Values estimated by a neural network for possibly hypothetical materials.

Crystal, Space group, Functional, Result
CsGaAsH, Pca2₁, ML-DFT-r2SCAN, electronic permittivity 6.0
Pr₂InNbO₇, I4̄m2, ML-DFT-HSE06, electronic permittivity 4.2
Ca₆AlZn₆InO₁₅, P6₃/mmc, ML-DFT-HSE06, electronic permittivity 3.4
KGe₂N₃, Cmc2₁, ML-DFT-HSE06, electronic permittivity 4.6
AuInGeSe₃, Cmcm, ML-r²SCAN and r²SCAN+rVV10, electronic permittivity 14
AgBa₄PTe₃, P3m1, ML-DFT-r2SCAN, electronic permittivity by r2SCAN 6.4
Ba₂CaUO₆, P2₁/c, ML-DFT-HSE06, electronic permittivity 3.7
Na2Si4O9, P-1, ML-DFT-HSE06, electronic permittivity 2.3